cubic Ti6Mn7Al16 in Fm-3m was studied in ML-r2SCAN meta-GGA, where its spin polarisation of current equals 7 %.